Estimated by a model fitted to DFT

With ML-predicted HSE06, we obtain for a Se dopant on an O site adjacent to a Si dopant on a Zn site in wurtzite ZnO a binding energy (positive if they attract) (Se_O(0) + Si_Zn(+2) → Se_O–Si_Zn(+2)) of -0.31 eV.

Calculations on a vacancy of Al next to interstitial Fe in wurtzite AlN (space group P63mc) with estimated HSE06 (remark: shallow levels aren't counted) yield a transition level above valence band (-1/-2) of 3.19 eV.

Calculations on N on O's site next to Nb on Al's site in α-Al2O3 (space group R-3c) with ML-HSE06 (remark: shallow levels aren't counted) yield a transition level below conduction band (+1/0) of 3.43 eV.

With ML-estimated HSE06, we obtain for interstitial Co adjacent to interstitial vanadium in c-Si a binding energy (positive if they attract) (Fermi level at the valence band's top) of -0.37 eV.

Calculations on In on Ge's site next to Te on Ge's site in diamond-cubic Ge (space group Fd-3m) with estimated HSE06 yield a binding energy (positive if they attract) (In_Ge(-1) + Te_Ge(+2) → In_Ge–Te_Ge(+1)) of 0.89 eV.

With surrogate HSE06, we obtain for a P dopant on a Ge site adjacent to interstitial Cu in zincblende Si0.5Ge0.5 (ordered alloy phase) a binding energy (positive if they attract) (Fermi level at the valence band's top) of -0.28 eV.

With estimated HSE06, we obtain for a F dopant on an O site adjacent to a Ga dopant on an O site in wurtzite BeO (space group P63mc) a binding energy (positive if they attract) (F_O(+1) + Ga_O(-1) → F_O–Ga_O(0)) of 1.43 eV.

Calculations on a B dopant on a Sc site adjacent to interstitial N in C-type Sc2O3 with ML-predicted HSE06 yield a binding energy (positive if they attract) (B_Sc(0) + N_i(+2) → B_Sc–N_i(+2)) of 1.97 eV.

With estimated HSE06, we obtain for a F dopant on a Si site adjacent to a Si-on-C antisite in 4H-SiC a binding energy (positive if they attract) (between neutral defects) of 2.73 eV.

With ML-HSE06, we obtain for a Nb dopant on a Mg site adjacent to interstitial Mn in cubic MgO (space group Fm-3m) a binding energy (positive if they attract) (Nb_Mg(0) + Mn_i(-1) → Nb_Mg–Mn_i(-1)) of 1.24 eV.

With surrogate HSE06, we obtain for interstitial Cu adjacent to interstitial N in monoclinic HfO2 a binding energy (positive if they attract) (Cu_i(+2) + N_i(+1) → Cu_i–N_i(+3)) of -0.03 eV.

Calculations on Nb migration by the interstitial mechanism in ZrO2 (space group P42/nmc) (tetragonal, charge +2) with ML-estimated r2SCAN yield a migration barrier of 2.21 eV.

Calculations on a P dopant on an O site adjacent to interstitial H in α-quartz SiO2 (space group P3221) with ML-HSE06 (remark: shallow levels aren't counted) yield a transition level above valence band (0/-2) of 6.99 eV.

With surrogate HSE06, we obtain for a vacancy of Ga next to interstitial Fe in zinc-blende GaSb (space group F-43m) (remark: shallow levels aren't counted) a transition level above valence band (0/-1) of 0.1 eV.

Calculations on a Ge dopant on an Y site adjacent to interstitial Li in C-type Y2O3 with ML-estimated HSE06 (remark: shallow levels aren't counted) yield a transition level above valence band (+2/0) of 3.41 eV.

With ML-estimated HSE06, we obtain for a P dopant on an In site adjacent to a Si dopant on an In site in bixbyite In2O3 (space group Ia-3) (remark: shallow levels aren't counted) a transition level above valence band (+3/+1) of 2.37 eV.

With surrogate HSE06, we obtain for a S dopant on an O site adjacent to a S dopant on an O site in orthorhombic Si2N2O (space group Cmc21) a binding energy (positive if they attract) (S_O(0) + S_O(+1) → S_O–S_O(+1)) of 0.43 eV.

Calculations on Cl on P's site next to interstitial F in zinc-blende GaP (space group F-43m) with ML-predicted HSE06 yield a binding energy (positive if they attract) (Cl_P(+2) + F_i(-1) → Cl_P–F_i(+1)) of 1.33 eV.

Calculations on an As dopant on an O site adjacent to a Be dopant on a Ga site in monoclinic InGaZnO4 (space group P2/m) (ordered alloy phase) with ML-predicted HSE06 (remark: shallow levels aren't counted) yield a transition level above valence band (+4/+2) of 1.36 eV.

Calculations on Mo on Ce's site next to Se on O's site in ceria (CeO2) (space group Fm-3m) with surrogate HSE06 yield a binding energy (positive if they attract) (Fermi level at mid-gap) of 0.77 eV.

Calculations on a Sn dopant on a Ti site adjacent to a Zn dopant on a Ti site in antiferrodistortive SrTiO3 with estimated HSE06 yield a binding energy (positive if they attract) (Fermi level at the conduction band's bottom) of -0.09 eV.

Calculations on C-vacancy-assisted migration of C-site Mn in rocksalt TaC with estimated r2SCAN yield a migration barrier of 4.31 eV.

Calculations on a Ba dopant on a Ti site adjacent to interstitial N in rutile (TiO2) with ML-estimated HSE06 yield a binding energy (positive if they attract) (Fermi level at the host's own trapped hole's level) of -0.04 eV.

Calculations on Br migration by the interstitial mechanism in WS2 (space group P63/mmc) (bulk 2H, charge +1) with ML-r2SCAN yield a migration barrier of 0.57 eV.

Calculations on La-vacancy-assisted migration of La-site Na in hexagonal La2O3 (-5 charge state) with surrogate r2SCAN yield a migration barrier of 1.64 eV.

With surrogate HSE06, we obtain for an Ag dopant on an In site adjacent to an Ag dopant on an In site in zincblende InP (space group F-43m) a binding energy (positive if they attract) (between neutral defects) of 0.44 eV.

Calculations on a C dopant on a N site adjacent to a K dopant on a Ga site in wurtzite GaN with estimated HSE06 (remark: shallow levels aren't counted) yield a transition level above valence band (-2/-3) of 3.16 eV.

Calculations on a Ta dopant on a Sn site adjacent to an Y dopant on a Sn site in cassiterite (SnO2) with ML-HSE06 (remark: shallow levels aren't counted) yield a transition level below conduction band (+1/0) of 2.45 eV.

With estimated r2SCAN, we obtain for Rh-vacancy-assisted migration of Rh-site Pd in fcc Rh a migration barrier of 1.79 eV.

Calculations on Ge migration by the interstitial mechanism in BAs (space group F-43m) (zinc-blende, charge +2) with surrogate HSE06 yield a migration barrier of 1.97 eV.

With estimated HSE06, we obtain for a Cd dopant on a Ca site adjacent to a S dopant on a F site in fluorite CaF2 a binding energy (positive if they attract) (Cd_Ca(-2) + S_F(-1) → Cd_Ca–S_F(-3)) of -0.02 eV.

Calculations on a Li dopant on a Ga site adjacent to a Se dopant on an O site in beta-Ga2O3 with ML-HSE06 (remark: shallow levels aren't counted) yield a transition level above valence band (+2/0) of 2.07 eV.